Estimates, from a fitted model

Each compound, then its ML-estimated Debye characteristic temperature [K]
Ta-In-Al compound Ta₆In₅Al: 270
zirconium silver oxide (Zr₂Ag₅O₆): 270
AgHgAsO4: 200
Sr2CuTe0.27W0.73O6: 370
LuRuSi: 290
silver palladium telluride (Ag₀.₁₁Pd₀.₈₉Te₂): 210
Al3CdGa12Co2As17: 310
SbTeO: 190
Y-Ru compound YRu₂: 260
sodium tin sulfide (NaSn₂S₂): 220
B₉H₇O₇: 340
Cu₂CaGeSe₄: 240
lanthanum rhodium germanide (LaRhGe): 230
lutetium nickel germanide (Lu₂Ni₃Ge₅): 300
Fe₀.₃₃V₀.₃Sb₀.₇Se₂: 180
La₂TmGe₄Rh₆: 330